Values estimated by a neural network for real and hypothetical materials (not simulated directly)

ML-DFT (r2SCAN) run on La2Ni4Ga3Si (space group P-4m2) finished: elastic constant C11 = 161 GPa
ML-r2SCAN+rVV10 run on Nd4P2I (space group C2) finished: elastic constant C11 = 108 GPa